Surrogate-model predictions

Within ML-estimated r²SCAN+rVV10, hexagonal Ti₅Si₃ (0001) covered by tetragonal PdHg (110) is found to have a work of separation of 2.97 J/m².

orthorhombic ZrTe₅ (010) covered by orthorhombic Pt₂Ge₃ (100) was studied in ML-estimated r²SCAN+rVV10, where its work of separation equals 0.82 J/m².

Within ML-estimated r²SCAN+rVV10, P63/mcm Zr5Al3C(10-10) on Pm-3m SrHg(100) is found to have a work of separation of 2.21 J/m².

hexagonal CdSe (112̄0) covered by tetragonal RbAlF₄ (001) was studied in ML-estimated r²SCAN+rVV10, where its work of separation equals 0.15 J/m².

orthorhombic LaYO₃ (100) covered by cubic CaO (100) was studied in ML-estimated r²SCAN+rVV10, where its work of separation equals 1.21 J/m².

Within ML-estimated r²SCAN+rVV10, orthorhombic MoP₂ (010) covered by hexagonal NbN (101̄0) is found to have a work of separation of 0.88 J/m².

spinel ZnCr₂O₄ (100) covered by AlB2-type YSi₂ (101̄0) was studied in ML-estimated r²SCAN+rVV10 (remark: this method failed a lab check: work of separation), where its work of separation equals 2.09 J/m².

Pnma NiSi(111) on R-3m PdCoO2(0001) was studied in ML-estimated r²SCAN+rVV10, where its work of separation equals 5.28 J/m².

Within ML-estimated r²SCAN+rVV10, F-43m CdTe(100) on Fddd Sc2Se3(001) is found to have a work of separation of 0.47 J/m².

orthorhombic Nb₂C (100) covered by CrB-type NiB (111) was studied in ML-estimated r²SCAN+rVV10, where its work of separation equals 3.63 J/m².

hexagonal WSe₂ (0001) covered by tetragonal Ti₂N (111) was studied in ML-estimated r²SCAN+rVV10 (remark: this method failed a lab check: work of separation), where its work of separation equals 1.22 J/m².

Within ML-estimated r²SCAN+rVV10, P-62m TaN(10-10) on Pm-3m NbO(100) is found to have a work of separation of 4.19 J/m².

trigonal CaCd₂P₂ (101̄1) covered by bcc Li (111) was studied in ML-estimated r²SCAN+rVV10 (remark: this method failed a lab check: work of separation), where its work of separation equals 1.29 J/m².

cubic Ge (100) covered by cubic SiC₂N₄ (100) was studied in ML-estimated r²SCAN+rVV10, where its work of separation equals 1.39 J/m².

Within ML-estimated r²SCAN+rVV10, Fm-3m HfO2(110) on P-4m2 InGaP2(100) [zincblende (110)] is found to have a work of separation of 0.94 J/m².

monoclinic ZnWO₄ (111) covered by tetragonal TaMoN (001) was studied in ML-estimated r²SCAN+rVV10 (remark: this method failed a lab check: work of separation), where its work of separation equals 1.2 J/m².